Estimates for ideal, clean interfaces

ML-r²SCAN+rVV10 run on film of hexagonal BaAg5 (0001) on tetragonal FePt (001) finished: work of separation = 2.7 J m⁻²
ML-r²SCAN+rVV10 run on P63/mmc V2AlC(0001) on Fm-3m K2PtCl6(111) (remark: this method failed a lab check: work of separation) finished: work of separation = 1.9 J m⁻²
ML-r²SCAN+rVV10 run on Cmcm CaTi2O4(021) on Immm Li2PdO2(001) (remark: this method failed a lab check: work of separation) finished: work of separation = 3.9 J m⁻²
ML-r²SCAN+rVV10 run on film of tetragonal Pr2O2Te (101) on orthorhombic SrCaSi (001) finished: work of separation = 0.9 J m⁻²
ML-r²SCAN+rVV10 run on film of B2 YAg (110) on InSe (0001) [P6_3/mmc] (remark: this method failed a lab check: work of separation) finished: work of separation = 1.3 J m⁻²
ML-r²SCAN+rVV10 run on film of L12 ThRh3 (111) on bcc Cr (100) finished: work of separation = 3.6 J m⁻²
ML-r²SCAN+rVV10 run on film of fcc Al (110) on tetragonal LaCuOSe (100) (remark: this method failed a lab check: work of separation) finished: work of separation = 1.5 J m⁻²
ML-r²SCAN+rVV10 run on film of hexagonal Co (10-10) on monoclinic Pt3Si (110) finished: work of separation = 3.9 J m⁻²
ML-r²SCAN+rVV10 run on Ce(111) on MoO3(100) (molybdite structure) (remark: this method failed a lab check: a work of adhesion's change between two substrates) finished: work of separation = 4.8 J m⁻²
ML-r²SCAN+rVV10 run on Fm-3m Ag(100) on Fm-3m ZrC(100) finished: work of separation = 1.7 J m⁻²
ML-r²SCAN+rVV10 run on film of cubic InP (100) on spinel ZnRh2O4 (100) finished: work of separation = 3.2 J m⁻²
ML-r²SCAN+rVV10 run on Pm-3m YAg(100) on Pnma Cd2GeAs4(001) (remark: this method failed a lab check: work of separation) finished: work of separation = 2.8 J m⁻²